Pt5PdSi in P4/mmm / ML-r2SCAN / elastic constant C66 121.6 GPa